Estimates, from a fitted model

Each compound, then its ML-estimated linear thermal expansion coefficient [×10⁻⁶ K⁻¹]
HfSO5 (Pnma) = 0.8
As₂CeCu = 14.6
NaSr₃Cr₄S₁₄ = 13.9
LaCr₀.₉₃Mg₀.₀₇O₃ = 8.9
Sn(HO)₂ = 21.1
ErBe₁₃ = 8.7
AlS (P6̄m2) = 10.8
SrH₂N₂O₅ = 26.1
Al₂Nb = 10.0
Ce3B2C3 = 8.2
Cr₃Bi₃CSe₃O₁₉ = 11.6
Pr2Ti2O7 = 10.6
Li₂CdSi = 23.3
C₀.₉₉Ge₀.₀₁ = 1.3
Ca₂CN₂ = 13.3
Rb₂Cs₀.₁₅Li₀.₈₅VS₄ = 27.9